Estimates for ideal, clean interfaces

lead(111) on a LaMg3(111) substrate / ML-r2SCAN+rVV10 / work of separation 1.8 J m-2
Fm-3m NbN(100) on P42/n Zr3Ge(100) / ML-r2SCAN+rVV10 / work of separation 2.7 J m-2